Estimates from a network trained on simulations for materials that may not exist (not calculations)

We ran an ML model of a dielectric-dependent hybrid with spin–orbit coupling on the β-Ga$_2$O$_3$/β-AlIn$_{0.25}$Ga$_{0.75}$O$_3$ heterojunction (substrate: β-Al$_{0.25}$Ga$_{1.75}$O$_3$(010)) (remark: this method failed a lab check) and found that its hole barrier from the first layer into the second is 0.07 eV.
When the PbSn$_{0.75}$Ti$_{0.25}$O$_3$/CaSnO$_3$ heterojunction (substrate: LSAT(001)) is calculated with an ML model of a dielectric-dependent hybrid with spin–orbit coupling (remark: this method failed a lab check), the hole barrier from the first layer into the second is 1.52 eV.
We ran an ML model of a dielectric-dependent hybrid with spin–orbit coupling on the Sr$_{0.5}$Pb$_{0.5}$HfO$_3$/LaInO$_3$ heterojunction (substrate: K$_{0.5}$Ag$_{0.5}$Nb$_{0.75}$Sb$_{0.25}$O$_3$(001)) (remark: this method failed a lab check) and found that its hole barrier from the first layer into the second is 0.60 eV.
We ran an ML model of a dielectric-dependent hybrid with spin–orbit coupling on β-In0.25Ga1.75O3/β-Al0.75Ga1.25O3 on β-Al0.5Ga1.5O3(010) (remark: this method failed a lab check) and found that its hole barrier from the first layer into the second is -0.03 eV.
We ran an ML model of a dielectric-dependent hybrid with spin–orbit coupling on the LaInO$_3$/BiScO$_3$ heterojunction (substrate: KTa$_{0.5}$Sb$_{0.5}$O$_3$(001)) (remark: this method failed a lab check) and found that its hole barrier from the first layer into the second is -0.63 eV.
When the β-(Al$_{0.25}$Ga$_{0.75}$)$_2$O$_3$/β-Al$_{0.75}$In$_{0.25}$GaO$_3$ heterojunction (substrate: β-AlIn$_{0.5}$Ga$_{0.5}$O$_3$(010)) is calculated with an ML model of a dielectric-dependent hybrid with spin–orbit coupling (remark: this method failed a lab check), the hole barrier from the first layer into the second is 0.07 eV.
We ran an ML model of a dielectric-dependent hybrid with spin–orbit coupling on β-Al0.5In0.25Ga1.25O3/β-AlGaO3 on β-Al0.25Ga1.75O3(001) (remark: this method failed a lab check) and found that its hole barrier from the first layer into the second is 0.19 eV.
When β-AlIn0.25Ga0.75O3/β-Al1.25In0.25Ga0.5O3 on β-In0.25Ga1.75O3(001) is calculated with an ML model of a dielectric-dependent hybrid with spin–orbit coupling (remark: this method failed a lab check), the hole barrier from the first layer into the second is 0.09 eV.
We ran an ML model of a dielectric-dependent hybrid with spin–orbit coupling on the SrHf$_{0.5}$Ge$_{0.5}$O$_3$/PbSnO$_3$ heterojunction (substrate: SrHf$_{0.25}$Ti$_{0.75}$O$_3$(001)) (remark: this method failed a lab check) and found that its hole barrier from the first layer into the second is -1.01 eV.
When the SrSnO$_3$/AgTaO$_3$ heterojunction (substrate: SrTiO$_3$(001)) is calculated with an ML model of a dielectric-dependent hybrid with spin–orbit coupling (remark: this method failed a lab check), the hole barrier from the first layer into the second is -1.26 eV.
We ran an ML model of a dielectric-dependent hybrid with spin–orbit coupling on the AgTa$_{0.75}$Sb$_{0.25}$O$_3$/KNb$_{0.25}$Sb$_{0.75}$O$_3$ heterojunction (substrate: LSAT(001)) (remark: this method failed a lab check) and found that its hole barrier from the first layer into the second is 1.17 eV.
We ran an ML model of a dielectric-dependent hybrid with spin–orbit coupling on β-Al0.5In0.25Ga1.25O3/β-Al0.5In0.5GaO3 on β-Al0.5Ga1.5O3(−201) (remark: this method failed a lab check) and found that its hole barrier from the first layer into the second is -0.26 eV.
When the SrSn$_{0.75}$Ti$_{0.25}$O$_3$/BiScO$_3$ heterojunction (substrate: CaSnO$_3$(001)) is calculated with an ML model of a dielectric-dependent hybrid with spin–orbit coupling (remark: this method failed a lab check), the hole barrier from the first layer into the second is -1.37 eV.
We ran an ML model of a dielectric-dependent hybrid with spin–orbit coupling on the LaInO$_3$/Ba$_{0.5}$Sr$_{0.5}$TiO$_3$ heterojunction (substrate: SrHfO$_3$(001)) (remark: this method failed a lab check) and found that its hole barrier from the first layer into the second is -0.28 eV.
When the Na$_{0.5}$Ag$_{0.5}$TaO$_3$/LaScO$_3$ heterojunction (substrate: LaInO$_3$(001)) is calculated with an ML model of a dielectric-dependent hybrid with spin–orbit coupling (remark: this method failed a lab check), the hole barrier from the first layer into the second is 0.45 eV.
We ran an ML model of a dielectric-dependent hybrid with spin–orbit coupling on the PbHf$_{0.75}$Sn$_{0.25}$O$_3$/SrZrO$_3$ heterojunction (substrate: SrZr$_{0.75}$Ge$_{0.25}$O$_3$(001)) (remark: this method failed a lab check) and found that its hole barrier from the first layer into the second is 1.13 eV.
When the NaTaO$_3$/LaSc$_{0.5}$Lu$_{0.5}$O$_3$ heterojunction (substrate: SrTiO$_3$(001)) is calculated with an ML model of a dielectric-dependent hybrid with spin–orbit coupling (remark: this method failed a lab check), the hole barrier from the first layer into the second is -0.68 eV.
We ran an ML model of a dielectric-dependent hybrid with spin–orbit coupling on the PbSn$_{0.25}$Ti$_{0.75}$O$_3$/LaAl$_{0.25}$Sc$_{0.75}$O$_3$ heterojunction (substrate: KTaO$_3$(001)) (remark: this method failed a lab check) and found that its hole barrier from the first layer into the second is 0.89 eV.
When the SrSn$_{0.75}$Ge$_{0.25}$O$_3$/KTaO$_3$ heterojunction (substrate: GdScO$_3$(001)) is calculated with an ML model of a dielectric-dependent hybrid with spin–orbit coupling (remark: this method failed a lab check), the hole barrier from the first layer into the second is -0.19 eV.
When β-AlGaO3/β-Ga2O3 on β-Lu2O3(−201) is calculated with an ML model of a dielectric-dependent hybrid with spin–orbit coupling (remark: this method failed a lab check), the hole barrier from the first layer into the second is -0.11 eV.
We ran an ML model of a dielectric-dependent hybrid with spin–orbit coupling on PbTiO3/LaAl0.5Ga0.5O3 on CaTiO3(001) (remark: this method failed a lab check) and found that its hole barrier from the first layer into the second is 1.45 eV.
When the BiInO$_3$/PbHfO$_3$ heterojunction (substrate: PbHfO$_3$(001)) is calculated with an ML model of a dielectric-dependent hybrid with spin–orbit coupling (remark: this method failed a lab check), the hole barrier from the first layer into the second is -0.07 eV.
We ran an ML model of a dielectric-dependent hybrid with spin–orbit coupling on the K$_{0.5}$Na$_{0.5}$NbO$_3$/NaSbO$_3$ heterojunction (substrate: K$_{0.5}$Ag$_{0.5}$TaO$_3$(001)) (remark: this method failed a lab check) and found that its hole barrier from the first layer into the second is 0.65 eV.
We ran an ML model of a dielectric-dependent hybrid with spin–orbit coupling on the β-(Al$_{0.75}$Ga$_{0.25}$)$_2$O$_3$/β-Al$_{0.5}$In$_{0.5}$GaO$_3$ heterojunction (substrate: β-Al$_{0.5}$Ga$_{1.5}$O$_3$(010)) (remark: this method failed a lab check) and found that its hole barrier from the first layer into the second is -0.39 eV.
We ran an ML model of a dielectric-dependent hybrid with spin–orbit coupling on the Y$_{0.5}$Bi$_{0.5}$Sc$_{0.75}$Lu$_{0.25}$O$_3$/KTa$_{0.25}$Nb$_{0.75}$O$_3$ heterojunction (substrate: Ca$_{0.5}$Pb$_{0.5}$SnO$_3$(001)) (remark: this method failed a lab check) and found that its hole barrier from the first layer into the second is 0.78 eV.
When the BaTiO$_3$/SrZr$_{0.5}$Sn$_{0.5}$O$_3$ heterojunction (substrate: BaGeO$_3$(001)) is calculated with an ML model of a dielectric-dependent hybrid with spin–orbit coupling (remark: this method failed a lab check), the hole barrier from the first layer into the second is 0.97 eV.
We ran an ML model of a dielectric-dependent hybrid with spin–orbit coupling on the β-(Al$_{0.25}$Ga$_{0.75}$)$_2$O$_3$/β-Al$_{0.25}$In$_{0.25}$Ga$_{1.5}$O$_3$ heterojunction (substrate: β-Al$_{1.25}$Ga$_{0.75}$O$_3$(001)) (remark: this method failed a lab check) and found that its hole barrier from the first layer into the second is -0.06 eV.
We ran an ML model of a dielectric-dependent hybrid with spin–orbit coupling on the β-Al$_{0.25}$In$_{0.25}$Ga$_{1.5}$O$_3$/β-Al$_{1.5}$In$_{0.25}$Ga$_{0.25}$O$_3$ heterojunction (substrate: β-Al$_{0.25}$In$_{0.25}$Ga$_{1.5}$O$_3$(001)) (remark: this method failed a lab check) and found that its hole barrier from the first layer into the second is 0.31 eV.
When the β-AlGaO$_3$/β-AlIn$_{0.5}$Ga$_{0.5}$O$_3$ heterojunction (substrate: β-Al$_{1.5}$Ga$_{0.5}$O$_3$($\bar{2}$01)) is calculated with an ML model of a dielectric-dependent hybrid with spin–orbit coupling (remark: this method failed a lab check), the hole barrier from the first layer into the second is -0.53 eV.
We ran an ML model of a dielectric-dependent hybrid with spin–orbit coupling on β-Al1.25In0.25Ga0.5O3/β-ScGaO3 on β-Ga2O3(−201) (remark: this method failed a lab check) and found that its hole barrier from the first layer into the second is -0.10 eV.
We ran an ML model of a dielectric-dependent hybrid with spin–orbit coupling on the β-Al$_{1.25}$In$_{0.5}$Ga$_{0.25}$O$_3$/β-(Al$_{0.25}$Ga$_{0.75}$)$_2$O$_3$ heterojunction (substrate: β-Al$_{0.5}$In$_{0.25}$Ga$_{1.25}$O$_3$(010)) (remark: this method failed a lab check) and found that its hole barrier from the first layer into the second is -0.23 eV.
When the Sr$_{0.5}$Pb$_{0.5}$HfO$_3$/LaAl$_{0.25}$Sc$_{0.75}$O$_3$ heterojunction (substrate: Sr$_{0.5}$Pb$_{0.5}$TiO$_3$(001)) is calculated with an ML model of a dielectric-dependent hybrid with spin–orbit coupling (remark: this method failed a lab check), the hole barrier from the first layer into the second is 0.79 eV.